{"formula": "ZnTiNb2O8", "sg": "C2/c, monoclinic", "case": "(010) slab", "xc": "ML-r²SCAN+rVV10", "valence band maximum below the vacuum level [eV]": 7.9}
{"formula": "Pt2ZrO6", "sg": "P2/m, monoclinic", "case": "(101) slab", "xc": "ML-r²SCAN", "valence band maximum below the vacuum level [eV]": 6.4}